Neural-network predictions for possibly hypothetical materials.

We ran ML-DFT (r2SCAN) on the VB2/Si(100) interface and found that its interface energy is 1.78 J/m².

We ran ML-DFT (r2SCAN) on monoclinic Ga2TeSe2 [Cc] and found that its electronic permittivity by r2SCAN is 7.81.

We ran ML-r²SCAN+rVV10 on the (110) surface of Dy3Hg4Cd [P4/mmm] and found that its work function is 3.83 eV.

When the (102) surface of K2HfO3 [P21] is calculated with ML-r²SCAN+rVV10, the ionization potential is 3.68 eV.

When tetragonal NpSbO4 [I41md] is calculated with ML-r²SCAN+U, the predicted band gap is 0.25 eV.

When the (20-1) surface of Zr3Se5 [P21] is calculated with ML-r²SCAN+rVV10, the work function is 4.45 eV.

We ran ML-DFT (r2SCAN) on the (2 1 1) surface plane of cubic TiPtZn2 [Fm-3m] and found that its surface energy is 1.58 J/m2.

When bilayer ZrTe5 is calculated with ML-r²SCAN+rVV10 (remark: this method failed a lab check), the work of separation is 0.270 J/m².